Learned estimates of DFT results for possibly hypothetical materials

- BaY5Bi3Sb2Au2 in P2/m: ML-r2SCAN+rVV10 intensity reflection coefficient at 633 nm 40.4 %
- Y3Au2Zn2 in C2/m: ML-r2SCAN intensity reflection coefficient at 633 nm 62.3 %
- Al2La3 in P4/mbm: ML-r2SCAN intensity reflection coefficient at 633 nm 60.1 %
- Sr6Hf6Bi2Sb3As in Pmmn: ML-r2SCAN+rVV10 intensity reflection coefficient at 633 nm 37.4 %
- Au2MgAg in P2/m: ML-r2SCAN intensity reflection coefficient at 633 nm 83.6 %
- Hf6Mg3Sc11InCu in I-42m: ML-r2SCAN intensity reflection coefficient at 633 nm 56.3 %
- InRu2Ta3 in C2/m: ML-r2SCAN intensity reflection coefficient at 633 nm 56.1 %
- Au2RhCuZn4 in P4/mmm: ML-r2SCAN intensity reflection coefficient at 633 nm 71.2 %